Estimated by a model fitted to DFT

surrogate HSE06 predicts that a complex of Ag in place of one C atom and Be on the C site in cubic diamond (C) (remark: shallow levels aren't counted) has a transition level above valence band (-2/-3) of 4.87 eV.
ML-HSE06 gives a complex of In substituting for Hf and interstitial K at nearest-neighbour separation in monoclinic HfO2 (P21/c) an energy gain upon In_Hf(-1) + K_i(-1) → In_Hf–K_i(-2) of 0.5 eV.
estimated HSE06 gives the +2 state of the Hf interstitial in zinc-blende BAs a diffusion barrier of 2.44 eV.
ML-predicted HSE06 predicts that Mg on Si's site next to Na on Si's site in α-quartz SiO2 has a binding energy (positive if they attract) (between neutral defects) of 4.11 eV.
ML-estimated HSE06 gives indium migration by the vacancy mechanism in SiC (P63mc) (4H, on Si's site, paired with a vacancy of Si, charge +1) a migration barrier of 7.06 eV.
surrogate HSE06 gives a nearest-neighbor pair of a Be atom at an interstitial site and a Mg atom occupying an In site in c-In2O3 a binding energy for Mg_In(-1) + Be_i(+2) → Mg_In–Be_i(+1) of 1.3 eV.
ML-estimated HSE06 predicts that the 1NN complex of Ga occupying one Si site with a single In atom replacing Si in zinc-blende SiGe (an ordered alloy) has a neutral binding energy of -0.08 eV.
surrogate HSE06 gives Sr at a Ga site beside an As atom occupying a N site in wurtzite GaN a complex binding energy for total charge +3 of 1.18 eV.
ML-predicted HSE06 gives an extra, interstitial C atom beside the F vacancy in fluorite CaF2 a complex binding energy, v_F(0) + C_i(-1) → v_F–C_i(-1) of 1.2 eV.
ML-predicted r2SCAN gives migration of interstitial W in ZnS (F-43m) (zinc-blende, charge 0) a rate-limiting migration barrier of 1.13 eV.
ML-estimated HSE06 predicts that the 1NN complex of the K interstitial with the Ti_Hf substitutional defect in zircon-type HfSiO4 has a binding energy, neutral complex from neutral partners of 4.08 eV.
ML-predicted HSE06 predicts that the Mo_Ga substitutional defect as a nearest neighbour of Na occupying one Ga site in β-Ga2O3 has a binding energy of the +1 complex of 2.25 eV.
ML-predicted HSE06 predicts that a single F interstitial immediately neighbouring an extra N atom between lattice sites in diamond cubic Si has a binding energy in the neutral charge state of 2.43 eV.
estimated HSE06 predicts that the 1NN complex of one Al atom in place of a host Zn atom with the C_i defect in wurtzite ZnO (P63mc) (remark: shallow levels aren't counted) has a +3/+2 ionization level above the VBM of 0.52 eV.
ML-predicted HSE06 predicts that Sr occupying one Ga site immediately neighbouring substitutional I on the As site in zinc-blende GaAs has a fixed-charge binding energy for I_As(+2) + Sr_Ga(-1) → I_As–Sr_Ga(+1) of 0.91 eV.
surrogate HSE06 predicts that the V_O-Mn_i pair in Cu2O (Pn-3m) has a binding energy associated with v_O(0) + Mn_i(0) → v_O–Mn_i(0) of 0.55 eV.